* ordered GeTe0.5Se0.5 (R3m), germanium-site gallium: ML-DD-RSH-CAM (remark: further charges may be stable) (0/-1) defect level below the bottom of the conduction band 0.43 eV
* Li2W2O7 (P-1), hydrogen interstitial defect: ML-r²SCAN with HSE06 band edges (remark: further charges may be stable) (0/-1) defect level below the bottom of the conduction band 0.39 eV
* Y2(CN2)3 (C2/m), hydrogen interstitial defect: ML-HSE06 (remark: further charges may be stable) (0/-1) defect level below the bottom of the conduction band 1.07 eV
* ordered Cd0.5Zn0.5Te (P-4m2), cadmium-site lithium: ML-HSE06 (remark: further charges may be stable) (0/-1) defect level below the bottom of the conduction band 1.77 eV
* GeS2 (I41/acd), Ga on Ge's site: ML-HSE06 (remark: further charges may be stable) (0/-1) defect level below the bottom of the conduction band 2.57 eV
* Li2CaSi (P-43m), lithium on the calcium site: ML-HSE06 (remark: further charges may be stable) (0/-1) defect level below the bottom of the conduction band 0.52 eV
* Tl2ZnSiS4 (F-43m), silicon-site cobalt: ML-r²SCAN with HSE06 band edges (remark: further charges may be stable) (0/-1) defect level below the bottom of the conduction band 1.72 eV
* ordered Mg0.5Cd0.5Te (R3m), tellurium-site nitrogen: ML-r²SCAN+rVV10 with HSE06 band edges (remark: further charges may be stable) (0/-1) defect level below the bottom of the conduction band 2.09 eV